ordered GaAs0.875P0.125 in F-43m, interstitial hydrogen atom by ML-hybrid DFT (HSE06) (remark: further charges may be stable) => (1+/0) charge transition level above the VBM 0.93 eV
film of Ta2Ni(101) (I4/mcm) on Si2CN4(100) (Aea2) by ML-r²SCAN+rVV10 with HSE06 band edges (remark: this method failed a lab check) => Schottky barrier to the conduction band 2.93 eV
ScOCl in Pmmn, substitutional sulfur on the chlorine site by ML-hybrid DFT (HSE06) (remark: further charges may be stable) => (0/1-) charge transition level above the VBM 2.80 eV
Li12K2Te7 in P-3 by ML-DFT (r2SCAN) => bulk modulus 23.6 GPa
Ca4YSn8Ge3Pd4 in P4/mmm by ML-DFT (r2SCAN) => bulk modulus 69 GPa
SrCu8S4 in R-3 by ML-DFT (r2SCAN) => G-modulus 22.1 GPa
AuCu/In2AsP(001) stack by ML-r²SCAN with HSE06 band edges (remark: this method failed a lab check) => Schottky barrier to the conduction band 0.05 eV
C11H9ClCuO9 in P21/m by ML-r²SCAN+rVV10 => electron effective mass 14.2 mₑ
W2Ag3K3O6F6 in R-3, potassium vacancy by ML-hybrid DFT (HSE06) (remark: further charges may be stable) => (0/1-) charge transition level above the VBM 0.53 eV
Co2MnAl(110) (Fm-3m) grown on CuMnAs(100) (P4/nmm) by ML-r²SCAN+rVV10 (remark: this method failed a lab check) => work of separation per unit area 3.07 J/m²
VN/AlGaAs2(110) stack by ML-DFT (r2SCAN) => interfacial energy γ 0.92 J/m²
PtPS4 in C2/m by ML-r²SCAN+rVV10 (remark: without LO-TO splitting) => highest phonon wavenumber at q = 0 (without LO–TO splitting) 500 1/cm
Ga3As2P in P3m1 by ML-hybrid DFT (HSE06) => predicted bandgap energy 1.69 eV
Mg4HfRu6As6 in Im-3m, (211) surface by ML-DFT (r2SCAN) => specific surface energy 1.36 J/m²
Ca6Cd3Sn2Sb2O14 in Pmma by ML-r²SCAN+rVV10 => valence-band hole effective mass 1.18 mₑ
Ti2InSi in P63/mmc, In and Ti on each other's sites, charge: 0 by ML-DFT (r2SCAN) => close anti-site pair energy 2.73 eV
InZn2O4 in P-1 by ML-DFT (r2SCAN) => clamped-ion dielectric permittivity ε(∞) 4.55
Zr3Sc4O12 in P1 by ML-DFT (r2SCAN) => clamped-ion dielectric permittivity ε(∞) 4.65
La8Ru2Mo3 in Cmcm by ML-DFT (r2SCAN) => Drude plasma frequency 1.96 eV
amorphous Si67Ta33 oxynitride with 40% N by ML-DFT (r2SCAN) (remark: a learned potential made the glass) => predicted band gap Eg including band-tail states 2.35 eV
AgTaO3/Y0.5Bi0.5GaO3 interface, pseudomorphic on SrTiO3(001) by an ML model of a dielectric-dependent hybrid with spin–orbit coupling (remark: this method failed a lab check) => valence band lineup (AgTaO3 measured from Y0.5Bi0.5GaO3) -0.28 eV
Ni6MnAs in P4/mmm, (001) surface plane by ML-DFT (r2SCAN) => work function φ 4.62 eV
Re3TaScY in Pnnm by ML-DFT (r2SCAN) => bulk modulus 190 GPa
Mo, Ru in dilute solid solution by ML-DFT (r2SCAN) => solution energy relative to the elemental solute 0.60 eV
AlGaAs (12.5% Al)/InAlP (56.25% In) interface, pseudomorphic on In0.25Ga0.75As(001) by ML-HSE06 with spin–orbit coupling (remark: this method failed a lab check) => conduction band lineup (In0.5625Al0.4375P measured from Al0.125Ga0.875As) 0.25 eV
Mg2OSe in Pmmn by ML-DFT (r2SCAN) (remark: without LO-TO splitting) => highest phonon wavenumber at q = 0 (without LO–TO splitting) 557 1/cm
PtY2Se4 in P212121 by ML-r²SCAN+rVV10 => electron effective mass 0.67 mₑ
EuB5O7F3 in Cmc21 by ML-hybrid DFT (HSE06) => predicted bandgap energy 3.94 eV
Ba3As14 in R-3m, Ba–As antisite pair, charge: 0 by ML-DFT (r2SCAN) => close anti-site pair energy 2.51 eV
Co3Cr10V6K5O40 in P1 by ML-r²SCAN+U (remark: without LO-TO splitting) => highest phonon wavenumber at q = 0 (without LO–TO splitting) 904 1/cm
CuFe2MnMg2F12 in P21 by ML-hybrid DFT (HSE06) => predicted bandgap energy 2.09 eV
LaBaLiTeO6 in P21/m by ML-DFT (r2SCAN) => G-modulus 48.9 GPa